All results below come from a machine-learned surrogate that estimates what the named method would give; none is a calculation or measurement. Some random noise has been added.

Using ML-HSE, we find that the binding energy (positive if they attract) (between neutral defects) for a Pd interstitial neighboring Ru incorporated on the Zn sublattice (Pd_i–Ru_Zn) in zinc blende ZnS (F-43m) is 1.1 eV.
ML-HSE puts the binding energy (positive if they attract) (between neutral defects) for substitutional molybdenum complexed with substitutional sodium (Mo_Si–Na_Si) in diamond cubic Si (Fd-3m, No. 227) at 2.0 eV.
The ML-HSE functional places the pair binding energy for neutral pair from neutral constituents (positive means attraction) for In on Ge's site next to Li on Ge's site in zinc-blende SiGe (F-43m, an ordered alloy) at 1.2 eV.
Within the ML-r²SCAN approximation, the interface segregation energy for the Zr_i defect at the interface between amorphous Y0.8Al0.2O1.5 and Si(001) (remark: an idealized interface; a learned potential made the glass) takes the value about -3.1 eV.
Our ML-HSE estimate of the binding energy of the complex (energy cost of separating the pair) for neutral defects for gallium at a substitutional site adjacent to a platinum interstitial defect in diamond cubic elemental silicon is about 1.7 eV.
